Machine-learning estimates, not calculations

{"compound": "tetragonal dititanium nitride (111)/tetragonal Ti5Se4(110) junction", "method": "ML-r2SCAN+rVV10", "ideal work of separation [J/m^2]": 2.07}
{"compound": "P-3m1 MgBr2(0001) on R3c Ag3AsS3(11-20)", "method": "ML-r2SCAN+rVV10", "ideal work of separation [J/m^2]": 0.21}